Machine-learning estimates, not calculations

## cubic diamond (C), interstitial K beside Ti at a C site
surrogate HSE06 results
binding energy of the +1 complex: 0.54 eV